Neural-network predictions for materials that may not exist (not simulated directly)

When the (20-1) surface of Ag2PdBr4 (C2/m) is calculated with ML-RPBE, the adsorption energy of COOH by RPBE is 0.5 eV. When the (010) surface of TaB (Cmcm) is calculated with ML-r2SCAN, the adsorption energy of H by r2SCAN is -1.1 eV. We ran ML-RPBE on a (131)-oriented Co2P surface (Cmc21) and found that its adsorption energy of Cl by RPBE is -1.1 eV. We ran ML-RPBE on a (31-1)-oriented La2GeTe4 surface (C2/m) and found that its adsorption energy of CO by RPBE is -0.3 eV. We ran ML-r2SCAN on a (201)-oriented La2Zn2Sn surface (P4/mbm) and found that its adsorption energy of H2O by r2SCAN is -0.9 eV. We ran ML-RPBE on a (13-1)-oriented Sc3VFe5 surface (C2/c) and found that its adsorption energy of OH by RPBE is -2.0 eV. When a (010)-oriented wurtzite-stannite Cu2MgSnS4 surface is calculated with ML-RPBE, the adsorption energy of H by RPBE is 1.0 eV. When a (110)-oriented Nb3Ga2Ti surface (P4132) is calculated with an ML model of the study of adsorption in HSE06+D4 (starting from r2SCAN's structures), the adsorption energy of O by HSE06+D4 is -2.7 eV. When a (101)-oriented MgPdIr surface (Imma) is calculated with ML-RPBE, the adsorption energy of H by RPBE is -0.4 eV. When the (0001) surface of Co3Si5Ni3Ge2 (P-3) is calculated with ML-RPBE, the adsorption energy of O by RPBE is 0.7 eV. When the (0001) surface of NaErTe2 (R-3m) is calculated with ML-RPBE, the adsorption energy of H by RPBE is 1.6 eV. We ran ML-RPBE on the (010) surface of Zr18Mo18P3S28 (P1) and found that its adsorption energy of H by RPBE is -0.2 eV. We ran ML-RPBE on a (12-32)-oriented TlSmSe2 surface (R-3m) and found that its adsorption energy of H by RPBE is 1.3 eV. We ran ML-RPBE on a (331)-oriented LiIrAg2 surface (Fm-3m) and found that its adsorption energy of H by RPBE is -0.5 eV. We ran an ML model of the study of adsorption in HSE06 (starting from r2SCAN+rVV10's structures) on a (011)-oriented Ce2Zn3Ge surface (Pmc21) and found that its adsorption energy of H by HSE06 is -0.7 eV. We ran ML-r2SCAN on the (100) surface of SiIrO4 (Cmmm) and found that its adsorption energy of OOH by r2SCAN is 3.6 eV. When a (31-2)-oriented Ce2PbC2 surface (C2/c) is calculated with ML-r2SCAN, the adsorption energy of F by r2SCAN is -2.5 eV. When a (11-20)-oriented LiPd2PtB surface (P-62m) is calculated with ML-RPBE, the adsorption energy of H by RPBE is -0.5 eV. We ran ML-RPBE on a (10-10)-oriented BaPd5 surface (P6/mmm) and found that its adsorption energy of CO by RPBE is -1.8 eV. When a (0001)-oriented Pt3Sn2Se2 surface (P-62m) is calculated with ML-RPBE, the adsorption energy of CO by RPBE is -0.5 eV. When a (210)-oriented La4Ga6O15 surface (Ima2) is calculated with an ML model of the study of adsorption in HSE06 (starting from r2SCAN's structures), the adsorption energy of H by HSE06 is -0.5 eV. We ran ML-RPBE on a (015)-oriented NaYIrO4 surface (Amm2) and found that its adsorption energy of OOH by RPBE is 3.0 eV. When a (011)-oriented PdCoF6 surface (P-1) is calculated with an ML model of the study of adsorption in HSE06 (starting from r2SCAN's structures), the adsorption energy of CO by HSE06 is -0.7 eV. We ran ML-BEEF-vdW, on RPBE's structures on a (001)-oriented Zr5Ta3N11 surface (Pm) and found that its adsorption energy of H by BEEF-vdW is -0.8 eV. We ran ML-r2SCAN on a (001)-oriented Ca2Y2O5 surface (P-1) and found that its adsorption energy of H2O by r2SCAN is -1.0 eV. When the (111) surface of MoSi2 (Fm-3m) is calculated with ML-RPBE, the adsorption energy of O by RPBE is -0.5 eV. When a (110)-oriented Ti5Si surface (Cmmm) is calculated with ML-r2SCAN, the adsorption energy of F by r2SCAN is -2.8 eV. We ran an ML model of the study of adsorption in HSE06 (starting from r2SCAN's structures) on a (10-10)-oriented Be3(BO3)2 surface (R-3c) and found that its adsorption energy of H by HSE06 is 1.6 eV. When a (010)-oriented MoGaTi surface (Cmcm) is calculated with ML-RPBE, the adsorption energy of H by RPBE is -0.3 eV. We ran ML-RPBE on a (100)-oriented SiWO4 surface (I41md) and found that its adsorption energy of N by RPBE is 0.1 eV. When the (110) surface of Sr3LaCu12Rh4 (Cmcm) is calculated with an ML model of the study of adsorption in HSE06+D4 (starting from r2SCAN's structures), the adsorption energy of S by HSE06+D4 is -2.8 eV. We ran ML-RPBE on a (111)-oriented Ta6Pd8Be15 surface (Fm-3m) and found that its adsorption energy of OH by RPBE is -1.9 eV.